Estimates for ideal, clean interfaces

crystal & theory & work of separation [J/m²] \\
\hline
HfN(100) (Fm$\bar{3}$m)/PdTe(10$\bar{1}$1) (P6$_{3}$/mmc) interface & estimated r²SCAN+rVV10 & 1.86 \\
TiH$_{2}$(112) (I4/mmm)/Hf$_{2}$S(0001) (P6$_{3}$/mmc) interface & estimated r²SCAN+rVV10 & 2.65 \\